Estimated by a model fitted to DFT

With surrogate r2SCAN+rVV10, we obtain for Pm-3m HfRu (100) on an Im-3m W (110) substrate a work of separation of 5.65 J/m². With surrogate r2SCAN+rVV10, we obtain for I4/m Ta4N5 (001) on a P42/mnm IrO2 (110) substrate a work of separation of 3.81 J/m². Calculations on Pm-3m YPd3 (100) on a Fm-3m Ag (100) substrate with surrogate r2SCAN+rVV10 yield a work of separation of 3.2 J/m². With surrogate r2SCAN+rVV10, we obtain for Pmmn RuB2 (100) on a P6/mmm NbAu2 (10-11) substrate a work of separation of 3.5 J/m². With surrogate r2SCAN+rVV10, we obtain for R-3m MgCN2 (01-12) on a P63mc AlN (11-20) substrate a work of separation of 0.7 J/m². Calculations on P-3m1 PtSe2(0001) on P63mc ZnO(0001)A with surrogate r2SCAN+rVV10 (remark: this method failed a lab check: work of separation) yield a work of separation of 0.67 J/m². Calculations on P4/nmm ZrSiS (001) on a R-3 ZnTiO3 (10-14) substrate with surrogate r2SCAN+rVV10 (remark: this method failed a lab check: work of separation) yield a work of separation of 0.34 J/m². With surrogate r2SCAN+rVV10, we obtain for Pm-3m MgPd(100) on Fd-3m LiGa(100) a work of separation of 3.38 J/m². Calculations on I4/mcm Ta2Si (112) on a P63/mmc Lu (0001) substrate with surrogate r2SCAN+rVV10 yield a work of separation of 3.7 J/m². With surrogate r2SCAN+rVV10, we obtain for Pm-3m TmMg(100) on C2/m Ni3Sn4(20-1) a work of separation of 3.1 J/m². With surrogate r2SCAN+rVV10, we obtain for NbSi2 (0001) (C40 type) with an Al (111) overlayer (remark: this method has passed no lab check, and failed one on pairs that react) a work of separation of 2.71 J/m². With surrogate r2SCAN+rVV10, we obtain for Fm-3m Pd(100) on Pa-3 MgSe2(100) (remark: this method failed a lab check: work of separation) a work of separation of 1.97 J/m². Calculations on P-3m1 Ta2C(0001) on Fm-3m Li2S(111) with surrogate r2SCAN+rVV10 (remark: this method failed a lab check: work of separation) yield a work of separation of 1.04 J/m². With surrogate r2SCAN+rVV10, we obtain for P63/m Nb3Se4(10-10) on P63/mmc MnBi(10-10) a work of separation of 0.91 J/m². With surrogate r2SCAN+rVV10, we obtain for P6/mmm ZrB2(10-11) on Pnma GeS(100) (remark: this method failed a lab check: work of separation) a work of separation of 1.71 J/m². Calculations on P6/mmm ZrB2 (10-11) on a P-3m1 Mg3Sb2 (01-11) substrate with surrogate r2SCAN+rVV10 (remark: this method failed a lab check: work of separation) yield a work of separation of 1.3 J/m².